Surrogate-model predictions for possibly hypothetical materials (not calculations).

[ML-r²SCAN+rVV10 with HSE06 band edges] cubic Cs2TeBr6(100) on top of rhombohedral AgScO2(0001): valence band lineup (Cs2TeBr6 measured from AgScO2) = -1.0 eV
[ML-r²SCAN+rVV10 with HSE06 band edges] hexagonal MoTe2(0001) on top of tetragonal InPS4(100): valence band lineup (MoTe2 measured from InPS4) = 2.2 eV